ML-r²SCAN and r²SCAN+rVV10 gives triclinic Cd(C₂H₆OS)₂(SCN)₂ (P1̄) an electronic part of the relative permittivity (εel) of 2.9.